Surrogate-model predictions

At the ML-estimated r2SCAN+rVV10 level, a FeAs2(101) (Pnnm)/CdS(100) (F-43m) junction shows an interface separation energy of 1.28 J/m^2. According to ML-estimated r2SCAN+rVV10, a LuNbO4(010) (C2/c)/ZrO2(100) (Pca21) junction has an interface separation energy of 2.93 J/m^2.